Formula & Space group & Functional & Result \\
\hline
Sb3Ir3SeS2 & R3, rhombohedral & ML-DFT-r2SCAN & valence-band hole effective mass 0.48 m0 \\
Be8Ni8Cr14UO40 & P2/m, monoclinic & ML-DFT-r2SCAN & valence-band hole effective mass 15.3 m0 \\
BaCaTe2 & P63/mmc & ML-r²SCAN+rVV10 & valence-band hole effective mass 0.60 m0 \\
Sr2NiTeO6 & C2/m & ML-r²SCAN+U & valence-band hole effective mass 1.74 m0 \\
TlMg7ScSi7F48 & P1 & ML-DFT-r2SCAN & valence-band hole effective mass 34 m0 \\
AlCN2 & I-4m2, tetragonal & an ML model of a calculation of effective masses (r²SCAN on HSE06's structure, without spin-orbit coupling) & average hole effective mass 1.07 m0 \\
Na2GeS3 & P21/c & ML-DFT-r2SCAN & valence-band hole effective mass 2.18 m0 \\
Cs3CoO3 & Cmcm & ML-r²SCAN+U & valence-band hole effective mass 20.0 m0 \\